Machine-learning estimates, not calculations

Calculations on Hf$_\text{i}$ diffusion in diamond-cubic Ge (Fd$\bar{3}$m) (q = +2) with surrogate r²SCAN yield a migration barrier of 1.41 eV.

Calculations on Ag on Si's site next to interstitial Fe in diamond cubic Si (Fd-3m) with ML-HSE06 yield a binding energy E$_b$ (p-type limit, E$_F$ = E$_v$, positive means attraction) of 0.71 eV.

Calculations on Ta migration by the interstitial mechanism in InGaZnO4 (P2/m) (ordered crystalline, charge +4) with ML-r²SCAN yield a migration barrier of 1.42 eV.

Calculations on a B–B defect pair (B$_\text{Hf}$–B$_\text{Hf}$) in m-HfO$_2$ with surrogate HSE06 yield a binding energy E$_b$ (E$_F$ = E$_v$ + E$_g$/2, positive means attraction) of 0.46 eV.

Calculations on a Ga–H defect pair (Ga$_\text{N}$–H$_\text{i}$) in β-Si$_3$N$_4$ with ML-predicted HSE06 yield a binding energy E$_b$ (Ga$_\text{N}^{-}$ + H$_\text{i}^{-}$ → (Ga$_\text{N}$-H$_\text{i}$)$^{2-}$, positive means attraction) of 0.16 eV.

With ML-HSE06, we obtain for W migration by the interstitial mechanism in InGaAs2 (P-4m2) (ordered zinc-blende, charge +2) a migration barrier of 1.06 eV.

Calculations on a N–Na defect pair (N$_\text{i}$–Na$_\text{i}$) in diamond (C) with ML-HSE06 yield a binding energy E$_b$ (N$_\text{i}^{+}$ + Na$_\text{i}^{+}$ → (N$_\text{i}$-Na$_\text{i}$)$^{2+}$, positive means attraction) of -0.24 eV.

Calculations on Ta on Sc's site next to Zr on Sc's site in cubic Sc2O3 (Ia-3) with ML-HSE06 yield a binding energy E$_b$ (Ta$_\text{Sc}^{-}$ + Zr$_\text{Sc}^{-}$ → (Ta$_\text{Sc}$-Zr$_\text{Sc}$)$^{2-}$, positive means attraction) of 0.43 eV.